Estimates from a network trained on simulations for possibly hypothetical materials.

| formula | symmetry | method | result |
|---|---|---|---|
| orthorhombic NaSrAsS4 | Ama2 | ML-r²SCAN and r²SCAN+rVV10 | static k value 9.3 |
| trigonal ScSbMoO7 | P-3 | ML-r²SCAN+rVV10 | modulus of elasticity in shear 40.2 GPa |